Surrogate-model predictions

Sc2O3 [Ia-3], Mo migration by the interstitial mechanism, bixbyite, charge +6
functional: ML-r2SCAN
migration barrier: 2.4 eV

hexagonal lanthana, diffusion of interstitial niobium, triply positive
functional: ML-estimated HSE06
migration barrier: 1.73 eV

Cu2O [Pn-3m], Pd migration by the interstitial mechanism, cuprite, charge +2
functional: estimated r2SCAN
migration barrier: 0.95 eV

tetragonal stannous oxide, diffusion of interstitial bismuth, singly negative
functional: estimated r2SCAN
migration barrier: 0.73 eV

Co [P63/mmc], B migration by the vacancy mechanism, hcp, on Co's site, paired with a vacancy of Co
functional: ML-r2SCAN
migration barrier: 0.76 eV

CoSi2 [Fm-3m], Zr migration by the vacancy mechanism, fluorite-type, on Si's site, paired with a vacancy of Si
functional: ML-predicted r2SCAN
migration barrier: 2.07 eV

4H-silicon carbide, diffusion of interstitial tantalum, singly positive
functional: estimated r2SCAN
migration barrier: 2.34 eV

β-silicon nitride, vacancy-assisted diffusion of substitutional iodine on nitrogen sites, triply positive
functional: ML-r2SCAN
migration barrier: 4.75 eV

bixbyite yttria, diffusion of interstitial tungsten, triply positive
functional: ML-estimated r2SCAN
migration barrier: 2.13 eV

α-quartz silicon dioxide, diffusion of interstitial carbon, net charge +4
functional: ML-r2SCAN
migration barrier: 1.34 eV

zinc-blende aluminum arsenide, vacancy-assisted diffusion of substitutional silicon on aluminum sites, doubly negative
functional: surrogate r2SCAN
migration barrier: 2.2 eV

bulk 2H-tungsten disulphide, diffusion of interstitial germanium, doubly negative
functional: surrogate HSE06
migration barrier: 1.2 eV